Predictions of a model fitted to DFT for real and hypothetical materials

Task: estimate the ML-DFT-HSE06 result for a chlorine-on-oxygen substitution (Cl_O) in monoclinic NpCs2O2S2 (space group C2/m) (remark: further charges may be stable).
Answer: transition level above valence band (+1/0) 1.20 eV